Learned estimates of DFT results for real and hypothetical materials (not first-principles results).

compound  symmetry  theory  result
Ti3Pd3CuHg2  P-62m  ML-r2SCAN meta-GGA  reflectivity (550 nm) 53.1 %
N2Rh5GeRe2  P4/mbm  ML-r2SCAN meta-GGA  reflectivity (633 nm) 58.3 %